Machine-learning estimates for materials that may not exist.

Within ML-r²SCAN+rVV10 with HSE06 band edges, a film of Sb(0001) on BaF2(111) is found to have an n-type Schottky barrier of 4.17 eV. Rb2PtBr6 [Fm-3m] was studied in ML-r²SCAN and r²SCAN+rVV10, where its electronic contribution to the dielectric constant equals 3.96.